Compound & Functional & Remark & Schottky barrier to the conduction band [eV] \\
\hline
AuGa$_{2}$/AlGaN$_{2}$ (0001) & ML-r²SCAN with HSE06 band edges & this method failed a lab check & 1.6 \\
Sn/α-Ga$_{2}$O$_{3}$ (0001) & ML-r²SCAN with HSE06 band edges & this method failed a lab check & 1.4 \\
ZrNi/H-terminated diamond (110) & ML-r²SCAN with HSE06 band edges & this method failed a lab check & 4.5 \\
EuSi$_{2}$/AlGaN$_{2}$ (0001) & ML-r²SCAN with HSE06 band edges & this method failed a lab check & 0.9 \\
Rh$_{2}$Ge/H-terminated diamond (111) & ML-r²SCAN with HSE06 band edges & this method failed a lab check & 4.8 \\
MgEr/Cd$_{2}$SeTe (001) & ML-r²SCAN with HSE06 band edges & this method failed a lab check; 4f levels left out & -0.3 \\
V/GaN (10$\bar{1}$0) & ML-r²SCAN with HSE06 band edges & this method failed a lab check & 0.6 \\
AuAl$_{2}$/4H-SiC (000$\bar{1}$) & ML-r²SCAN with HSE06 band edges & this method failed a lab check & 2.2 \\
Ni$_{4}$B$_{3}$/AlGaN$_{2}$ (000$\bar{1}$) & ML-r²SCAN with HSE06 band edges & this method failed a lab check & 1.5 \\
ScRh3 on H-terminated diamond(001) & ML-r²SCAN with HSE06 band edges & this method failed a lab check & 4.3 \\
WIr$_{3}$/3C-SiC (110) & ML-r²SCAN with HSE06 band edges & this method failed a lab check & 0.7 \\
TiSb/AlN (000$\bar{1}$) & ML-r²SCAN with HSE06 band edges & this method failed a lab check & 1.9 \\
Hf$_{5}$Si$_{3}$/GaAs (110) & ML-r²SCAN with HSE06 band edges & this method failed a lab check & 0.5 \\
Na/AlN (0001) & ML-r²SCAN with HSE06 band edges & this method failed a lab check & 1.7 \\
Ca5Au2 on ZnO(10-10) & ML-r²SCAN with HSE06 band edges & this method failed a lab check & -0.2 \\
NbIr/InGaAs$_{2}$ (110) & ML-r²SCAN with HSE06 band edges & this method failed a lab check & -0.1 \\
CoSi/AlN (10$\bar{1}$0) & ML-r²SCAN with HSE06 band edges & this method failed a lab check & 2.5 \\
WRh$_{3}$/diamond (110) & ML-r²SCAN with HSE06 band edges & this method failed a lab check & 4.3 \\
Pd$_{3}$Sn/Si (111) & ML-r²SCAN with HSE06 band edges & this method failed a lab check & 0.6 \\
ScB$_{12}$/GaN (000$\bar{1}$) & ML-r²SCAN with HSE06 band edges & this method failed a lab check & 0.0 \\
PdCu$_{3}$/AlSb (110) & ML-r²SCAN with HSE06 band edges & this method failed a lab check & 0.9 \\
Ni$_{3}$Sb/AlN (000$\bar{1}$) & ML-r²SCAN with HSE06 band edges & this method failed a lab check & 3.3 \\
Ca5Au3 on Si(001) & ML-r²SCAN with HSE06 band edges & this method failed a lab check & 0.2 \\
Co on diamond(111) & ML-r²SCAN with HSE06 band edges & this method failed a lab check & 4.3 \\